ML estimates:

an ML model of a learned potential predicts that a-Se56S24As14Ga6 has a mass density (ρ) of 3.7 g/cc.

an ML model of a learned potential gives a-Ge40Se36As24 a mass density (ρ) of 4.7 g/cc.

an ML model of a learned potential predicts that a-S48Te29As12Sb11 has a mass density (ρ) of 4.2 g/cc.

an ML model of a learned potential gives a-Te70Ge15Se15 a mass density (ρ) of 5.2 g/cc.